Estimated by a model fitted to DFT

{"formula": "Ir4Si5 (001) [P21/m]/YbIn (100) [Pm-3m] interface", "xc": "surrogate r2SCAN+rVV10", "work of separation [J/m²]": 2.73}